Within ML-HSE, At$_{4}$CoHg$_{6}$O$_{24}$Pb$_{2}$Zn$_{3}$ (No. 25) is found to have an estimated E$_{g}$ of 1.05 eV.